Machine-learning estimates, not calculations

At the ML-estimated r2SCAN+rVV10 level, YCrO3(100) covered by PrPt2(110) (remark: this method failed a lab check: work of separation) shows a work of separation of 2.52 J m⁻².

According to ML-estimated r2SCAN+rVV10, the Ta2Si(112) (CuAl2 structure)/Hf(0001) interface (remark: this method has passed no lab check, and failed one on pairs that react) has a work of separation of 4.31 J m⁻².

At the ML-estimated r2SCAN+rVV10 level, Mn3Ga(001) covered by Gd2BiO2(103) shows a work of separation of 2.08 J m⁻².

At the ML-estimated r2SCAN+rVV10 level, AgCd2GaS4(100) covered by BAs(100) shows a work of separation of 1.29 J m⁻².

At the ML-estimated r2SCAN+rVV10 level, monoclinic Al2O3(100) covered by Ti2N(111) (remark: this method failed a lab check: work of separation) shows a work of separation of 1.55 J m⁻².

According to ML-estimated r2SCAN+rVV10, ThSe(100) covered by AuSn4(110) has a work of separation of 1.65 J m⁻².

According to ML-estimated r2SCAN+rVV10, rhombohedral InSe(0001) covered by Ir(100) (remark: this method failed a lab check: work of separation) has a work of separation of 1.47 J m⁻².

According to ML-estimated r2SCAN+rVV10, Pbam Y4C5(010) on R-3m KLaS2(0001) (remark: this method failed a lab check: work of separation) has a work of separation of 0.55 J m⁻².

At the ML-estimated r2SCAN+rVV10 level, NbFeSb(110) covered by LaCuOSe(102) shows a work of separation of 1.42 J m⁻².

At the ML-estimated r2SCAN+rVV10 level, tetragonal ZrO2(100) covered by YF3(010) shows a work of separation of 1.18 J m⁻².

According to ML-estimated r2SCAN+rVV10, R-3 La4Ti3O12(0001) on Pnma YScO3(110) has a work of separation of 2.01 J m⁻².

At the ML-estimated r2SCAN+rVV10 level, SrMg2As2(0001) covered by AlAs(111)A shows a work of separation of 0.99 J m⁻².